* NaSbSeO2F6 [P-1]: ML-DFT (r2SCAN) band gap pressure coefficient -28 meV/GPa